Within ML-r²SCAN, monoclinic SrSnV2O8 (No. 15) is found to have an average lattice thermal conductivity κL at 300 K without isotope scattering (Boltzmann transport equation, r2SCAN) of 2.09 W/(m·K).

Within ML-r2SCAN+rVV10, Re(0001) on V-ended VB2(0001) (aluminium diboride structure) (remark: this method failed a lab check) is found to have a separation work of 5.88 J m-2.

Within ML-r²SCAN, the (100) surface of RaCaGa4O8 (Imm2) (from the bulk band edges) is found to have an ionization energy of 6.50 eV.

tetragonal SrCaMg2Ni (No. 123) was studied in ML-r²SCAN, where its formation enthalpy equals -0.02 eV/atom.